Machine-learning estimates, not calculations

* monoclinic ZrO2, Cl_O-Cu_i pair: surrogate HSE06 charge-conserving binding energy for Cl_O(+1) + Cu_i(+1) → Cl_O–Cu_i(+2) 0.2 eV
* 4H-SiC (P63mc), interstitial C next to interstitial Co: ML-HSE06 binding energy with the Fermi level at the valence band's top -0.95 eV